Estimates for ideal, clean interfaces

V-terminated A15-structured V3Si(001)–La(111) interface by ML-predicted r2SCAN+rVV10 (remark: this method has passed no lab check, and failed one on pairs that react) → work of separation (WoS) 2.85 J/m2
ThIr5(0001) (P6/mmm)/Ba2PCl(0001) (R-3m) junction by ML-predicted r2SCAN+rVV10 (remark: this method failed a lab check: work of separation) → work of interfacial separation 1.06 J/m2
LuRh2(111) (Fd-3m)/TiIr3(111) (Pm-3m) junction by ML-predicted r2SCAN+rVV10 → work of interfacial separation 4.81 J/m2
Ir(111) on WO2(111) (tugarinovite structure) by ML-predicted r2SCAN+rVV10 (remark: this method has passed no lab check, and failed one on pairs that react) → work of separation (WoS) 2.59 J/m2
P21/m TaSe3(001) on P-43m Cu3TaSe4(110) by ML-predicted r2SCAN+rVV10 (remark: this method failed a lab check: work of separation) → work of interfacial separation 0.46 J/m2
Ni2B(101) (I4/mcm)/La2O2Te(102) (I4/mmm) junction by ML-predicted r2SCAN+rVV10 (remark: this method failed a lab check: work of separation) → work of interfacial separation 1.25 J/m2
I4/mmm VNi3(001) on Pnma Ni2Si(001) by ML-predicted r2SCAN+rVV10 → work of interfacial separation 4.78 J/m2
Nb3B2(110) (P4/mbm)/Y5Si3(10-10) (P6_3/mcm) junction by ML-predicted r2SCAN+rVV10 → work of interfacial separation 4.11 J/m2
B-terminated aluminium diboride-structured HfB2(0001)–La(111) interface by ML-predicted r2SCAN+rVV10 (remark: this method has passed no lab check, and failed one on pairs that react) → work of separation (WoS) 4.67 J/m2
HoAs(100) (Fm-3m)/SrPd2(111) (Fd-3m) junction by ML-predicted r2SCAN+rVV10 → work of interfacial separation 1.44 J/m2
R-3c Ba3W2O9(01-12) on F-43m ZnTe(110) by ML-predicted r2SCAN+rVV10 → work of interfacial separation 0.49 J/m2
Pnma PtSi(011) on I4/mcm Mo5Si3(101) by ML-predicted r2SCAN+rVV10 → work of interfacial separation 3.46 J/m2
YIr2(110) (Fd-3m)/NdRhO3(100) (Pnma) junction by ML-predicted r2SCAN+rVV10 (remark: this method failed a lab check: work of separation) → work of interfacial separation 3.84 J/m2
R-3m PdCoO2(01-12) on P3121 Te(10-10) by ML-predicted r2SCAN+rVV10 (remark: this method failed a lab check: work of separation) → work of interfacial separation 0.8 J/m2
Mo3Ga(110) (Pm-3n)/Ti3AlN(100) (Pm-3m) junction by ML-predicted r2SCAN+rVV10 → work of interfacial separation 3.72 J/m2
InS(100) (Pnnm)/SiS2(010) (Ibam) junction by ML-predicted r2SCAN+rVV10 → work of interfacial separation 0.16 J/m2
Ti3AlC(111) (Pm-3m)/ZrTe2(0001) (P-3m1) junction by ML-predicted r2SCAN+rVV10 → work of interfacial separation 1.56 J/m2
Mo2N(001) (I4_1/amd)/Mo2B(211) (I4/mcm) junction by ML-predicted r2SCAN+rVV10 → work of interfacial separation 4.06 J/m2
TiAl(001) (P4/mmm)/TiO(20-1) (C2/m) junction by ML-predicted r2SCAN+rVV10 → work of interfacial separation 3.19 J/m2
LaPt2(100) (Fd-3m)/InS(100) (Pnnm) junction by ML-predicted r2SCAN+rVV10 (remark: this method failed a lab check: work of separation) → work of interfacial separation 2.1 J/m2
V5Si3(101) (I4/mcm)/Mo2C(010) (Pbcn) junction by ML-predicted r2SCAN+rVV10 → work of interfacial separation 5.28 J/m2
ScGe2(010) (Cmcm)/PrMg(110) (Pm-3m) junction by ML-predicted r2SCAN+rVV10 → work of interfacial separation 2.4 J/m2
P4/mbm YB4(100) on Pnma MoO3(100) by ML-predicted r2SCAN+rVV10 (remark: this method failed a lab check: work of separation) → work of interfacial separation 3.67 J/m2
LaZn(111) (Pm-3m)/ZnV2O6(10-1) (C2/m) junction by ML-predicted r2SCAN+rVV10 (remark: this method failed a lab check: work of separation) → work of interfacial separation 3.22 J/m2